Estimates, from a fitted model

The ML-estimated direct bandgap of Ge0.31Sn0.69S is of order 1.6 eV.
For KAgS2: ML-estimated direct gap ≈ 1.8 eV